Estimated by a model fitted to DFT

- polar orthorhombic HfO2 (space group Pca21), C on Hf's site next to W on Hf's site: ML-HSE06 binding energy (positive if they attract) (C_Hf(-2) + W_Hf(-1) → C_Hf–W_Hf(-3)) 0.75 eV
- 4H-SiC, Ge_Si-Sb_C pair: surrogate HSE06 (remark: shallow levels aren't counted) +2/+1 level, VBM-referenced 0 eV